Estimated by a model fitted to DFT

ML-estimated HSE06 gives Ta on Hf's site next to W on Hf's site in monoclinic HfO2 (space group P21/c) (remark: shallow levels aren't counted) an E$_{CBM}$ - E(2-/3-) of 0.17 eV.
ML-HSE06 predicts that a pair made of a zirconium dopant on an aluminum site and interstitial fluorine in alpha-Al$_2$O$_3$ (remark: shallow levels aren't counted) has an E$_{CBM}$ - E(-/2-) of 0.4 eV.
estimated HSE06 predicts that a pair made of a beryllium dopant on an indium site and a scandium dopant on an indium site in bixbyite In$_2$O$_3$ (space group Ia-3, no. 206) (remark: shallow levels aren't counted) has an E$_{CBM}$ - E(+/0) of 1.64 eV.
ML-estimated HSE06 predicts that a pair made of a bromine dopant on a nitrogen site and a potassium dopant on a gallium site in wurtzite GaN (space group P6$_3$mc, no. 186) (remark: shallow levels aren't counted) has an E$_{CBM}$ - E(+/0) of 2.51 eV.